Estimates, from a fitted model

Each compound, then its ML-estimated fundamental band gap [eV]
Ti0.92Sn0.08W2O8: 3.43
SrCaMgP2: 1.97
Rb₂BaP₂S₆: 4.09
CsSn₂Cl₄.₈I₀.₂: 3.82
BiOCl0.53Br0.47: 2.91
Tb₂NCl₃: 3.47
Cu₁.₈S₀.₉₆Se₀.₀₄: 2.13
ErScO3: 5.87
Ge0.59TePb0.41: 0.47
KPrS₄Si: 3.53
Sr₅Si₂P₆: 1.61
TaCsSe₂O₇: 4.50
Ca₀.₀₅Ba₀.₉₅La₂Zr₃O₁₀: 4.96
TlHgSe2: 0.99
CuGeInS₄: 2.22
Bi₃.₅₇La₀.₄₃Ti₃O₁₂: 3.57